| crystal | space group | method | ionic dielectric constant ε$_{ion}$ |
|---|---|---|---|
| Al$_2$(HPO$_3$)$_3$ | P6$_3$/m | ML-DFT (r2SCAN) | 2.39 |